KNb$_{0.75}$Ta$_{0.25}$O$_{3}$/strontium titanate, (001) orientation, at the in-plane lattice constant of SrTiO$_{3}$ by an ML model of a dielectric-dependent hybrid+SOC (remark: this method failed a lab check) -> ΔE$_{v}$ (KTa$_{0.25}$Nb$_{0.75}$O$_{3}$ relative to SrTiO$_{3}$) -0.3 eV